- KTa0.75Nb0.25O3/barium stannate heterostructure (substrate: Ca0.5Pb0.5Zr0.5Ge0.5O3(001)): an ML model of a dielectric-dependent hybrid with spin–orbit coupling (remark: this method failed a lab check) ΔEc (BaSnO3 relative to KTa0.75Nb0.25O3) -0.26 eV
- tetragonal ordered Ba0.75Sr0.25I2 (I4/mmm): ML-r2SCAN+rVV10 conduction-band effective mass 0.66 m_e
- orthorhombic MgPa2O5 (Cmcm): ML-r2SCAN+U predicted energy band gap 0.27 eV
- PdBi2 contact to single-layer antimonene: ML-r2SCAN+rVV10 with HSE06 band edges (remark: this method failed a lab check) n-SBH 0.55 eV